Crystal  Space group  System  Method  Remark  Result
barium yttrium osmium oxide Ba2YOsO6  Fm-3m  -  ML-r2SCAN+U  without LO-TO splitting  highest Γ-point phonon frequency 801 cm-1
C6H6CuIN2O  P2_1/c  -  ML-r2SCAN+U  -  electron effective mass 5.2 m₀
Tl (0001) coating on Hf-terminated SrHfO3 (101) (orthorhombic perovskite structure)  -  -  ML-r2SCAN+rVV10 with HSE06 band edges  -  n-type Schottky barrier 2.36 eV
Bi6UO12  R-3  U migration by the vacancy mechanism, charge: 2, path: the easiest  ML-HSE06 on a learned potential's paths  -  migration barrier 2.88 eV